Approximate values from a learned model for possibly hypothetical materials (not simulated directly)

At the ML-DFT (r2SCAN) level, monoclinic ordered Al0.25In0.75 (P2_1/m) shows a Drude plasma energy ħΩ_p of 8.3 eV.

At the ML-DFT (r2SCAN) level, monoclinic LaYZr3Zn33Ge6 (Cc) shows a Drude plasma energy ħΩ_p of 3.1 eV.

According to ML-DFT (r2SCAN), orthorhombic La3Mn6Ga5Cu9 (Pbcn) has a Drude plasma energy ħΩ_p of 2.2 eV.

According to ML-DFT (r2SCAN), AgZn3 (Pnma) has a Drude plasma energy ħΩ_p of 6.8 eV.

According to ML-DFT (r2SCAN), monoclinic Bi2CO (C2/c) has a Drude plasma energy ħΩ_p of 3.9 eV.

According to ML-DFT (r2SCAN), monoclinic Al8Cu3Sn4Ir (C2/m) has a Drude plasma energy ħΩ_p of 4.8 eV.

According to ML-DFT (r2SCAN), tetragonal Co3Ir3Al2 (P4/mmm) has a Drude plasma energy ħΩ_p of 4.5 eV.

At the ML-DFT (r2SCAN) level, cubic Ca3LaTe4 (Pm-3m) shows a Drude plasma energy ħΩ_p of 3.1 eV.

At the ML-DFT (r2SCAN) level, hexagonal Mg3Ag3Zn2Au (P-62m) shows a Drude plasma energy ħΩ_p of 6.5 eV.

At the ML-DFT (r2SCAN) level, tetragonal SrAl2Pt2 (I4/mmm) shows a Drude plasma energy ħΩ_p of 5.7 eV.

At the ML-DFT (r2SCAN) level, orthorhombic BaCoGe (Cmcm) shows a Drude plasma energy ħΩ_p of 2.1 eV.

At the ML-DFT (r2SCAN) level, SrIrSe3 (P63mc) shows a Drude plasma energy ħΩ_p of 2.2 eV.

At the ML-DFT (r2SCAN) level, orthorhombic BaSrPtAg (Amm2) shows a Drude plasma energy ħΩ_p of 3.5 eV.

At the ML-DFT (r2SCAN) level, BaRh2InSi (P4/nmm) shows a Drude plasma energy ħΩ_p of 3.8 eV.

According to ML-DFT (r2SCAN), tetragonal Zr4IrGa (I422) has a r2SCAN plasma frequency of 2.9 eV.

At the ML-DFT (r2SCAN) level, tetragonal Y3CuGa2 (P4/mmm) shows a Drude plasma energy ħΩ_p of 3.5 eV.

At the ML-DFT (r2SCAN) level, ScHfCo2 (R-3m) shows a Drude plasma energy ħΩ_p of 4.2 eV.

At the ML-DFT (r2SCAN) level, rhombohedral Mg2In4PdPt (R3) shows a Drude plasma energy ħΩ_p of 4.9 eV.

According to ML-DFT (r2SCAN), CaOsO3 (P-1) has a Drude plasma energy ħΩ_p of 0.8 eV.

According to ML-DFT (r2SCAN), tetragonal La9Mg3Zn6Sn2Pd6Pt (P4mm) has a Drude plasma energy ħΩ_p of 2.5 eV.

At the ML-DFT (r2SCAN) level, cubic ScCoGa3 (Pm-3m) shows a Drude plasma energy ħΩ_p of 2.6 eV.

At the ML-DFT (r2SCAN) level, cubic Ga3Sb (Pm-3m) shows a Drude plasma energy ħΩ_p of 9.6 eV.

At the ML-DFT (r2SCAN) level, orthorhombic Y3Zr3Nb4Zn5Ni3 (Amm2) shows a Drude plasma energy ħΩ_p of 2.2 eV.

At the ML-DFT (r2SCAN) level, monoclinic Ni12AuPd3 (C2/m) shows a Drude plasma energy ħΩ_p of 5.5 eV.

According to ML-DFT (r2SCAN), orthorhombic Sc3MnC4 (Immm) has a Drude plasma energy ħΩ_p of 2.5 eV.

At the ML-DFT (r2SCAN) level, orthorhombic Y2Mg3Al2 (Cmmm) shows a Drude plasma energy ħΩ_p of 3.8 eV.

According to ML-DFT (r2SCAN), Mg3Zn2Al (P4/mmm) has a Drude plasma energy ħΩ_p of 8.8 eV.

At the ML-DFT (r2SCAN) level, tetragonal La22Co3Ni10Sn2Ir3 (I4/mmm) shows a Drude plasma energy ħΩ_p of 2.1 eV.

According to ML-DFT (r2SCAN), cubic Ag2HfFe (Fm-3m) has a Drude plasma energy ħΩ_p of 4.0 eV.

At the ML-r²SCAN+rVV10 level, monoclinic Y12SiSn2Ge3Te6 (P2_1/m) shows a Drude plasma energy ħΩ_p of 1.8 eV.

At the ML-DFT (r2SCAN) level, Ra2Ni2In (P-6) shows a Drude plasma energy ħΩ_p of 2.6 eV.

At the ML-DFT (r2SCAN) level, trigonal Ba2Cr12Si4AuC2S3 (P3m1) shows a Drude plasma energy ħΩ_p of 1.5 eV.